Surrogate-model predictions

| Crystal | Space group | System | Functional | Result |
|---|---|---|---|---|
| monoclinic HfO2 | P21/c | N on O's site next to interstitial Fe | ML-HSE | pair binding energy (N_O^+2 + Fe_i^+3 ⇌ (N_O-Fe_i)^+5, isolated defects minus complex) -0.61 eV |
| 4H-SiC | #186 | defect pair of a boron-for-carbon substitution and manganese in an interstitial position (B_C–Mn_i) | ML-predicted HSE | pair binding energy (neutral pair from neutral constituents, isolated defects minus complex) 2.67 eV |